glassy In26S11Si63 by ML-r2SCAN+rVV10 (remark: a learned potential made the glass) → mean number of nearest neighbours 4.8
glassy C–H (49 at.% C and 51 at.% H, density 1.538 g/cm³) by ML-r2SCAN+rVV10 (remark: a learned potential made the glass; the potential biases the coordination) → mean number of nearest neighbours 3.4
amorphous Ge33Te38As22O7 by ML-r2SCAN+rVV10 (remark: a learned potential made the glass) → mean number of nearest neighbours 3.0
melt-quenched amorphous B13Co18Fe66Zr3 by ML-r²SCAN (remark: a learned potential made the glass) → mean number of nearest neighbours 12.4
glassy S4Sb11Se85 by ML-r2SCAN+rVV10 (remark: a learned potential made the glass) → mean number of nearest neighbours 2.1
glassy H21Zr79 (density 1.738 g/cm³) by ML-r2SCAN+rVV10 (remark: a learned potential made the glass; the potential biases the coordination) → mean number of nearest neighbours 9.0
amorphous Ni65B19Y16 by ML-r²SCAN (remark: a learned potential made the glass) → mean number of nearest neighbours 11.3
melt-quenched amorphous B28Co66Cr6 by ML-r²SCAN (remark: a learned potential made the glass) → mean number of nearest neighbours 12.0